Surrogate-model predictions

Task: estimate the estimated r2SCAN+rVV10 result for the interface between Mg (0001) and La₂O₃ (0001) (remark: this method failed a lab check: a work of adhesion's change between two substrates).
Answer: work of separation 0.63 J/m²

Q: What does estimated r2SCAN+rVV10 give for cubic ScPt₃ (100) grown on orthorhombic Sr₂Ta₂O₇ (010) (remark: this method failed a lab check: work of separation)?
A: The work of separation is 1.34 J/m².

Q: What does estimated r2SCAN+rVV10 give for α-Ta (110) grown on rutile-type CoF₂ (100) (remark: this method failed a lab check: work of separation)?
A: The work of separation is 2.75 J/m².

Task: estimate the estimated r2SCAN+rVV10 result for oP₁₀-CrB₄ (100) grown on hexagonal BaNiO₃ (101̄0) (remark: this method failed a lab check: work of separation).
Answer: work of separation 2.99 J/m²

Task: estimate the estimated r2SCAN+rVV10 result for Fm-3m KF(100) on Fd-3m La2Hf2O7(110).
Answer: work of separation 0.66 J/m²

Q: What does estimated r2SCAN+rVV10 give for the interface between Os (0001) and ZnWO₄ (010) (remark: this method failed a lab check: a work of adhesion's change between two substrates)?
A: The work of separation is 1.25 J/m².

Q: What does estimated r2SCAN+rVV10 give for cubic Laves phase NdMg₂ (100) grown on tetragonal CdSiAs₂ (101) (remark: this method failed a lab check: work of separation)?
A: The work of separation is 1.8 J/m².

Q: What does estimated r2SCAN+rVV10 give for trigonal MgAl₂C₂ (0001) grown on tetragonal Na₂HgO₂ (001)?
A: The work of separation is 0.62 J/m².

Q: What does estimated r2SCAN+rVV10 give for cubic RbF (100) grown on low-BaSi₂O₅ (100)?
A: The work of separation is 0.51 J/m².

Task: estimate the estimated r2SCAN+rVV10 result for tetragonal InBi (001) grown on orthorhombic Si₂CN₄ (100) (remark: this method failed a lab check: work of separation).
Answer: work of separation 0.52 J/m²

Q: What does estimated r2SCAN+rVV10 give for tetragonal TaTe₄ (100) grown on orthorhombic IrGe (001)?
A: The work of separation is 0.85 J/m².

Q: What does estimated r2SCAN+rVV10 give for delafossite PtCoO₂ (0001) grown on orthorhombic PtSi (100)?
A: The work of separation is 5 J/m².